Estimates, from a fitted model

Columns: ML-estimated effective electron mass [m₀]; ML-estimated formation enthalpy [eV/atom]; ML-estimated band gap [eV]
KCoZnAs2 1.1 -0.42 0.65
RbHgSb 0.050 -0.39 0.29
SbSCl 0.56 -0.62 2.27
KSe (I4/mcm) 0.50 -1.10 1.73
Cd3N2 0.048 0.25 0.41
Tl3SbSe3 (#160) 0.33 -0.35 1.27
Cd1.45In1.1Zr0.09Sn0.36O4 (#227) 0.22 -1.74 3.02
Cd0.9Ba0.25In1.7Sn0.15O4 0.23 -1.86 3.12
Mg0.72Sn0.28Se 0.33 -1.14 1.94
Sr2ZnO3 0.38 -2.65 4.15
Sr8PtGe2O14 (#5) 2.1 -2.69 2.76
Cd0.05Zn0.95Se 0.14 -0.85 2.59
LaSeCl (#156) 0.69 -2.49 2.69
Mg3C2 0.30 -0.01 1.94
Cs2Sr3I8 0.51 -1.91 5.00
LiH4IO2 (#2) 0.45 -1.14 4.94
CdSb2 0.15 -0.03 0.58
NaHgP (#194) 0.09 -0.31 0.49
YZnB5O10 (#14) 1.0 -2.85 6.83
SrTiB2O6 4.4 -3.06 3.72
CdGa2Sn4SeS7 0.40 -0.61 1.81
Ba4Bi6Pb2Se17 0.20 -0.88 0.54
BeSnSb2 0.24 -0.01 0.52
NaCdSb 0.15 -0.38 0.50